- Al-H-P-O glass (22 at.% H, 13 at.% P and 6 at.% O, balance Al, mass density 2.380 g cm⁻³): ML-r2SCAN+rVV10 (remark: a learned potential made the glass) energy of formation -0.3 eV per atom